{"compound": "Si(001) covered by NbPt2", "method": "ML-r²SCAN", "interfacial energy [J/m2]": 0.0}